Estimates from a network trained on simulations for real and hypothetical materials

Q: What does ML-DFT-r2SCAN give for a-ZrO$_2$ with a crystalline Hf$_3$YC$_4$ metal gate (remark: a learned potential made the glass; this method failed a lab check)?
A: The effective work function (EWF) is 3.64 eV.